STe2Y (space group No. 63); ML-r2SCAN+rVV10; predicted band gap: 0.00 eV
Er3Si5/AlSb(001) interface; ML-r2SCAN; interface energy: 0.37 J/m²